# Machine-learning estimates for materials that may not exist

Task: estimate the ML-DFT (r2SCAN) result for amorphous Sn-In-W-O (cation ratio Sn:In:W = 81:12:7) (remark: a learned potential made the glass).
Answer: static relative permittivity εr 15.0

Task: estimate the ML-DFT (r2SCAN) result for amorphous Sn51Hf49 oxide (remark: a learned potential made the glass).
Answer: static relative permittivity εr 16.4

Task: estimate the ML-DFT (r2SCAN) result for amorphous Zr-doped SnO2 (7 cation % Zr) (remark: a learned potential made the glass).
Answer: static relative permittivity εr 15.1

Task: estimate the ML-DFT (r2SCAN) result for amorphous hafnium lanthanum phosphorus oxide (Hf0.65La0.27P0.08O1.905) (remark: a learned potential made the glass).
Answer: static relative permittivity εr 19.1